Machine-learning estimates for known or invented materials (not calculations):

When amorphous Al53Sc47 oxide is calculated with ML-DFT (r2SCAN) (remark: a learned potential made the glass), the static dielectric constant is 13.6.
When As4 K7 Ta1 (No. 31) (T/K = 300) is calculated with ML-r²SCAN+rVV10, the isotopically pure lattice thermal conductivity is 0.53 W/(m K).